These calculated values have been blurred a little, so none is exact.

For La on Hf's site next to P on Si's site in HfSiO4 (I41/amd) (remark: La_Hf–P_Si(-4) has rearranged away from the named sites; some electrons of La_Hf–P_Si(-4) may be the host's own; La_Hf–P_Si(-4) may not be converged; some electrons of P_Si(-3) may be the host's own), the approximate DFT-HSE06 binding energy (positive if they attract) (La_Hf(-1) + P_Si(-3) → La_Hf–P_Si(-4)) is about -0.39 eV.
With approximate DFT-r2SCAN, the binding energy (positive if they attract) (Ge_Y(+1) + Si_Y(+1) → Ge_Y–Si_Y(+2)) for germanium on the yttrium site complexed with silicon on the yttrium site (GeY–SiY) in cubic yttrium(III) oxide is 0.34 eV.
Question: For nitrogen on the oxygen site complexed with an oxygen-site vacancy (NO–VO) in rhombohedral perovskite lanthanum aluminum oxide, what is the binding energy (positive if they attract) (N_O(-1) + v_O(+2) → N_O–v_O(+1)) in approximate DFT-r2SCAN? Answer: 0.59 eV.
Question: For barium on the hafnium site complexed with the fluorine interstitial (Ba$_\text{Hf}$–F$_\text{i}$) in baddeleyite-type hafnium dioxide (remark: Ba_Hf–F_i can rearrange into a lower defect; F_i can rearrange into a lower defect), what is the binding energy (positive if they attract) (Fermi level at the conduction band's bottom) in approximate DFT-HSE06? Answer: 0.66 eV.
The entry for a nitrogen substitutional complexed with the oxygen interstitial (N$_\text{Si}$–O$_\text{i}$) in c-silicon records the approximate DFT-HSE06 binding energy (positive if they attract) (N_Si(0) + O_i(0) → N_Si–O_i(0)) as about 1.1 eV.
The approximate DFT-HSE06 data give the binding energy (positive if they attract) (Fermi level at mid-gap) for an oxygen–silicon divacancy (VO–VSi) in hafnon (hafnium orthosilicate) (remark: v_O–v_Si can rearrange into a lower defect; v_Si(-4) may not be converged; v_Si can rearrange into a lower defect) as 5.28 eV.
